Approximate values from a learned model for possibly hypothetical materials.

According to ML-DFT-r2SCAN, Al1 C1 Mo1 Y1 (P2/c) has an elastic shear modulus of 72 GPa.